Machine-learning estimates for materials that may not exist (not calculations)

ML-r2SCAN meta-GGA run on Ba2YGe2 (Fddd) finished: bulk over shear modulus = 1.79
ML-r2SCAN meta-GGA run on ScZrZnIn (Pmmm) finished: bulk over shear modulus = 1.76
ML-r2SCAN meta-GGA run on Mg4ZnSn3 (P4/mmm) finished: bulk over shear modulus = 4.76
ML-r2SCAN meta-GGA run on Cu2Eu (Fd-3m) finished: bulk over shear modulus = 2.49